Task: estimate the ML-r²SCAN result for Cr2FeGe2RuRh2 (I4/mmm).
Answer: formation enthalpy -0.24 eV per atom

Task: estimate the ML-r2SCAN+rVV10 result for a (011) slab of Cl$_{6}$LiScSr (Fdd2, orthorhombic).
Answer: valence band maximum below the vacuum level 7.84 eV

Q: What does ML-HSE06+SOC give for the junction between Cd$_{0.5}$Hg$_{0.5}$Te and Cd$_{0.875}$Hg$_{0.125}$Te (substrate: CdTe(001)) (remark: this method failed a lab check)?
A: The hole barrier from Hg$_{0.5}$Cd$_{0.5}$Te into Hg$_{0.125}$Cd$_{0.875}$Te is 0.18 eV.

Task: estimate the ML-r²SCAN result for a (100) slab of Fe$_{3}$Ga (Pm$\bar{3}$n, cubic).
Answer: E$_{vac}$ − E$_{F}$ 4.24 eV

Q: What does ML-r2SCAN+rVV10 with HSE06 band edges give for a film of TaRu (101) on LaCrO3 (001) (remark: this method failed a lab check)?
A: The n-type barrier height is 1.52 eV.

Task: estimate the ML-r²SCAN result for the amorphous SiO$_{2}$/HfO$_{2}$ interface modified by an oxide layer of 75 at.% W and 25 at.% Sm on a cation basis (remark: a learned potential made the glass; this method failed a lab check; the HfO2 is largely crystalline).
Answer: threshold voltage shift -0.257 V

Task: estimate the ML-r2SCAN+rVV10 result for B$_{2}$K$_{2}$PbS$_{6}$ (P$\bar{3}$, trigonal).
Answer: B$_{0}$ 28.6 GPa

Task: estimate the ML model of a dielectric-dependent hybrid+SOC result for Ba0.5Sr0.5Zr0.25Sn0.75O3/LaLuO3 on La0.5Bi0.5In0.5Lu0.5O3(001) (remark: this method failed a lab check).
Answer: electron barrier from Ba$_{0.5}$Sr$_{0.5}$Zr$_{0.25}$Sn$_{0.75}$O$_{3}$ into LaLuO$_{3}$ 2.63 eV

Task: estimate the ML-r2SCAN+rVV10 result for dilute-limit B incorporation in Bi (R$\bar{3}$m, rhombohedral).
Answer: enthalpy of solution from the pure element 3.03 eV

Task: estimate the ML-r2SCAN+rVV10 result for Sn(100) on CeO2(111) (fluorite structure) (remark: this method failed a lab check).
Answer: interface separation energy 0.82 J/m²

Task: estimate the ML-r2SCAN with HSE06 band edges result for GaSb(001) contacted by YS (remark: this method failed a lab check).
Answer: n-type barrier height 0.57 eV

Task: estimate the ML-r²SCAN result for GeLa$_{2}$Ni$_{6}$Zn (C2/m, monoclinic).
Answer: plasma frequency ω$_{p}$ 2.54 eV

Task: estimate the ML-r²SCAN result for a (11$\bar{2}$1) slab of Ba$_{2}$GeRh$_{3}$ (P$\bar{6}$2m, hexagonal).
Answer: E$_{vac}$ − E$_{F}$ 2.67 eV

Q: What does ML-r2SCAN with HSE06 band edges give for an Al vacancy in AlCaFGeO$_{4}$ (C2/c, monoclinic) (remark: further charges may be stable)?
A: The transition level ε(+/0) measured from the VBM is 1.28 eV.

Task: estimate the ML-HSEsol result for Ge$_{15}$HgPoS$_{32}$Zn$_{15}$ (P$\bar{4}$, tetragonal).
Answer: predicted band-gap energy 1.81 eV

Q: What does ML-r2SCAN, quasi-harmonic to first order give for Be3Si5Sb3Rh3O25 (C2/c)?
A: The mean linear thermal expansion coefficient at 300 K from r2SCAN is 3.2 ×10⁻⁶ K⁻¹.

Q: What does ML-HSE06+SOC give for the junction between Mg$_{0.9375}$Hg$_{0.0625}$S and GaSb$_{0.75}$As$_{0.25}$ (substrate: GaAs(001)) (remark: this method failed a lab check)?
A: The hole barrier from Hg$_{0.0625}$Mg$_{0.9375}$S into GaAs$_{0.25}$Sb$_{0.75}$ is -2.49 eV.

Q: What does ML-r2SCAN with HSE06's shift give for glassy Al-Te-Ga-Sr-O (cation ratio Al:Te:Ga:Sr = 51:24:13:12) (remark: a learned potential made the glass; this method failed a lab check)?
A: The predicted optical band gap (Tauc) is 4.22 eV.

Q: What does ML-r²SCAN give for a (301) slab of K$_{3}$Sn$_{4}$Tl$_{2}$ (Pnn2, orthorhombic)?
A: The valence band maximum below the vacuum level is 3.05 eV.

Task: estimate the ML-DD-RSH-CAM with spin-orbit coupling result for O$_{9}$Sc$_{2}$Y$_{4}$ (Pmma, orthorhombic).
Answer: predicted band-gap energy 6.37 eV

Q: What does ML-r2SCAN on a learned potential's paths give for migration of the N vacancy in MoN (P$\bar{6}$m2, hexagonal) (path: the easiest)?
A: The diffusion barrier is 1.59 eV.

Task: estimate the ML-r2SCAN with HSE06 band edges result for the point defect Fe_{Ga} in monoclinic Ir2GaBiS6 (P2_1/m) (remark: further charges may be stable).
Answer: acceptor ionization energy (0/-) 0.75 eV

Task: estimate the ML-r2SCAN+rVV10 result for a (001) slab of BaCu$_{4}$P$_{2}$Sb (P4/mmm, tetragonal).
Answer: E$_{vac}$ − E$_{F}$ 1.48 eV

Task: estimate the ML-r2SCAN+rVV10 with HSE06 band edges result for Fe(110)/MgAl$_{2}$O$_{4}$(001) (spinel type).
Answer: n-type barrier height 3.01 eV

Q: What does ML-r²SCAN give for Al$_{2}$Sc$_{2}$Si$_{4}$YZn$_{2}$ (Immm, orthorhombic)?
A: The plasma frequency ω$_{p}$ is 4.07 eV.

Task: estimate the ML-r2SCAN+U result for HfMn$_{3}$O$_{14}$Y$_{4}$ (R$\bar{3}$, rhombohedral).
Answer: predicted band-gap energy 2.20 eV

Task: estimate the ML-r2SCAN+U+rVV10 result for Br$_{3}$CdIV (P$\bar{4}$2$_{1}$m, tetragonal) (remark: without LO-TO splitting).
Answer: highest Γ-point phonon frequency 227 1/cm

Q: What does ML-r²SCAN give for Ag$_{3}$Ba$_{13}$GaIn$_{5}$ (Cm, monoclinic)?
A: The plasma frequency ω$_{p}$ is 1.11 eV.

Q: What does ML-r2SCAN+rVV10 give for Cd(0001)/Mo$_{5}$Si$_{3}$(101) (W5Si3 type) (remark: this method failed a lab check)?
A: The interface separation energy is 2.03 J/m².

Task: estimate the ML-r²SCAN result for MoOs$_{12}$Si$_{9}$Ti$_{3}$V$_{12}$ (C222, orthorhombic).
Answer: formation enthalpy -0.63 eV per atom

Q: What does ML-HSE give for F on O's site in AgCu3O2 (R-3m) (remark: further charges may be stable)?
A: The transition level ε(+/0) measured from the VBM is 0.97 eV.

Q: What does ML-r2SCAN+rVV10 give for amorphous P47Hf46Co7 oxide (remark: a learned potential made the glass)?
A: The Young's modulus (Y) is 78 GPa.